Estimates for ideal, clean interfaces

ML-predicted r²SCAN+rVV10 gives a NdZn(111)/HfRu(111) stack a work of separation of 3.59 J m-2.

ML-predicted r²SCAN+rVV10 predicts that a RbDyO2(0001)/CaPtF6(01-12) stack has a work of separation of 0.95 J m-2.

ML-predicted r²SCAN+rVV10 gives a MoP(10-11)/Zr2Si(211) stack a work of separation of 3.65 J m-2.

ML-predicted r²SCAN+rVV10 gives a Ni2Si(100)/Sr3SiO(010) stack (remark: this method failed a lab check: work of separation) a work of separation of 1.79 J m-2.

ML-predicted r²SCAN+rVV10 gives a NbAu2(11-20)/Lu(10-11) stack a work of separation of 3.77 J m-2.

ML-predicted r²SCAN+rVV10 gives I4/mmm OsAl2(101) on P42/mnm FeGa3(101) a work of separation of 3.64 J m-2.

ML-predicted r²SCAN+rVV10 gives a cubic SrZrO3(100)/RbNdSe2(10-11) stack a work of separation of 0.69 J m-2.

ML-predicted r²SCAN+rVV10 gives a TaS2(0001)/B6P(0001) stack (remark: this method failed a lab check: work of separation) a work of separation of 2.14 J m-2.

ML-predicted r²SCAN+rVV10 gives a hexagonal La(0001)/Nb3B2(110) stack a work of separation of 3.25 J m-2.

ML-predicted r²SCAN+rVV10 gives Fm-3m Pt(111) on P6222 TaGe2(10-11) a work of separation of 3.9 J m-2.

ML-predicted r²SCAN+rVV10 predicts that a TiIr3(111)/MgF2(101) stack (remark: this method failed a lab check: work of separation) has a work of separation of 1.11 J m-2.

ML-predicted r²SCAN+rVV10 predicts that a Nb3Al2C(100)/VNi3(001) stack has a work of separation of 4.68 J m-2.

ML-predicted r²SCAN+rVV10 gives a Ni(111) coating on SiC(110) (zinc blende type) (remark: this method failed its lab check) a work of separation of 3.72 J m-2.

ML-predicted r²SCAN+rVV10 gives Pm-3n Nb3Au(110) on Fm-3m VN(100) a work of separation of 3.78 J m-2.

ML-predicted r²SCAN+rVV10 gives I4122 CdAs2(100) on Fm-3m ZrO2(111) a work of separation of 0.57 J m-2.

ML-predicted r²SCAN+rVV10 gives P-3m1 Sb2Te(0001) on P6/mmm TaB2(10-12) a work of separation of 1.51 J m-2.

ML-predicted r²SCAN+rVV10 gives Fm-3m Li3Sb(100) on Pbcm PbO(100) a work of separation of 0.47 J m-2.

ML-predicted r²SCAN+rVV10 gives a BeO2H2(001)/RbSmSe2(10-14) stack a work of separation of 0.71 J m-2.

ML-predicted r²SCAN+rVV10 gives a SrRuO3(010)/ScPt(110) stack a work of separation of 4.28 J m-2.

ML-predicted r²SCAN+rVV10 gives Cmcm ZrGe2(010) on Fd-3m NdPt2(100) a work of separation of 3.56 J m-2.

ML-predicted r²SCAN+rVV10 predicts that Cmmm BiTi8O7(010) on Pm-3m FeRh(100) has a work of separation of 2.39 J m-2.

ML-predicted r²SCAN+rVV10 gives a Cu3TaSe4(110)/LaGaO3(001) stack a work of separation of 0.82 J m-2.

ML-predicted r²SCAN+rVV10 gives an Ir(100)/Ta2C(10-10) stack a work of separation of 7.4 J m-2.

ML-predicted r²SCAN+rVV10 predicts that a PbSe(110)/TlCl(110) stack has a work of separation of 0.43 J m-2.